# Predictions of a model fitted to DFT for materials that may not exist

formula & space group & case & method & remark & result \\
\hline
β-Al$_{0.25}$In$_{0.25}$Ga$_{1.5}$O$_{3}$/β-(Al$_{0.625}$Ga$_{0.375}$)$_{2}$O$_{3}$ interface on a ($\bar{2}$01) β-AlIn$_{0.25}$Ga$_{0.75}$O$_{3}$ substrate & - & - & an ML model of a dielectric-dependent hybrid+SOC & this method failed a lab check & valence-band edge of β-Al$_{0.25}$In$_{0.25}$Ga$_{1.5}$O$_{3}$ above that of β-Al$_{1.25}$Ga$_{0.75}$O$_{3}$ 0.43 eV \\
a-Ta$_{0.5}$Ti$_{0.5}$O$_{1.64}$N$_{0.41}$ deposited on InP & - & - & ML-r2SCAN with hybrid band edges & a learned potential made the glass; this method failed a lab check & conduction band offset (CBO, Ta$_{0.5}$Ti$_{0.5}$O$_{1.64}$N$_{0.41}$ relative to InP) 1.18 eV \\
SrYCuS$_{3}$ & Cmcm & strontium–yttrium anti-site defect pair, charge: 0 & ML-DFT-r2SCAN & - & energy cost of swapping two nearby atoms 1.45 eV \\
BaSrSbF (010) surface & Cm & from the bulk band edges & ML-DFT-HSE06 & - & IP 3.14 eV \\
Cs2MgTe2 & Cmc21 & temperature: 300 & ML-r2SCAN+rVV10 & - & κ$_{L}$ (avg., isotopically pure, 300 K, r2SCAN-BTE) 0.70 W/mK \\
Ca$_{5}$Sb$_{2}$Bi$_{2}$ (100) surface & Cmce & from the bulk band edges & ML-r2SCAN+rVV10 & - & IP 4.50 eV \\
Ba$_{2}$CaWO$_{6}$(001) on CaHBr(001) & - & - & ML-r2SCAN+rVV10 with HSE06 band edges & - & valence-band edge of Ba$_{2}$CaWO$_{6}$ above that of CaHBr 1.12 eV \\
I-42d CdSnP2(101) on Pn-3m Cu2O(111) & - & - & ML-r2SCAN+rVV10 with HSE06 band edges & - & valence-band edge of CdSnP$_{2}$ above that of Cu$_{2}$O 0.28 eV \\